Approximate values: calculated results with some random noise added.

Applied to a C_P-O_P pair in ZB indium(III) phosphide, approximate DFT-HSE06 gives the binding energy E_b (energy cost of separating the pair) for neutral pair from neutral constituents as about 1.57 eV.
Approximate DFT-r2SCAN (2+/+) defect level above the top of the valence band for Au on Si's site in diamond cubic Si (Fd-3m) (remark: at or just beyond a band edge in HSE06): about -0.42 eV.
This section concerns vacancy-mediated nitrogen diffusion on the oxygen sublattice in corundum aluminum oxide (q=-1) (remark: At the highest saddle the closed shell isn't the lowest electronic state), whose highest TS energy among impurity hops in approximate DFT-HSE06 is about 4.41 eV.
If you need the energy with respect to the main interfacial site when replacing germanium in the first atomic layer of Si0.5Ge0.5 for As in place of Ge or Si at the interface of Si0.5Ge0.5 on Ge(001) (1.55×10¹⁴ per cm²) (remark: the alloy is an ordered stand-in), approximate DFT-r2SCAN gives 0.0 eV.
We report the approximate r2SCAN (VASP, relaxed) electron Schottky barrier shift Δφ_Bn for the arsenic dopant at void site 2, surrounded by 3 Ti and 7 Si atoms, in an amorphous Ti0.50Si0.50 contact layer on silicon (wide sample 2) as 0.1 eV.
Q: What is the approximate HSE06+SOC valence band discontinuity ΔE_v (positive if higher in the first layer) for the SiGe (Ge fraction 0.6875)/SiSn (Sn fraction 0.125) heterojunction, coherently strained to (001)-oriented Ge? A: about 0.31 eV.
Q: What is the approximate DFT-HSE06 binding energy E_b (energy cost of separating the pair) for Fermi energy at mid-gap for a La_Sr-Na_Sr pair in tetragonal STO (remark: sensitive to the host's soft mode; the perfect host can distort, which the reference lacks)? A: about -0.6 eV.
For the electron Schottky barrier shift Δφ_Bn of As for Ge in plane 3 (site 4, with 1 Ti, 1 Ge and 3 Si as neighbours) at a contact of amorphous Ti0.33(Si,Ge)0.67 on Si0.5Ge0.5, sample 4, approximate r2SCAN (VASP, relaxed) yields about -0.25 eV.
For Pb(111) on Ca-ended CaZrO3(010) (orthorhombic perovskite structure), we find the approximate r2SCAN+rVV10 with HSE06 band edges electron injection barrier to be 2.16 eV.
In the approximate DFT-r2SCAN description of Pb in place of Ge or Si at the interface of Si0.75Ge0.25 on Si(001) (1.69×10¹⁴ per cm²) (remark: the alloy is an ordered stand-in), the transfer energy from bulk Si to bulk Si0.75Ge0.25 is about -0.09 eV.
The value we adopt for the approximate r2SCAN+rVV10 with HSE06 band edges valence band discontinuity ΔE_v (positive if higher in the bottom layer) of a vertical SnO/CH heterostructure of monolayers (remark: this method failed a lab check: barrier for holes) is 0.6 eV.
In the approximate DFT-HSE06 description of a Ca_La-N_O pair in rhombohedral LAO (No. 167), the (−/2−) defect level above the top of the valence band is 1.84 eV.
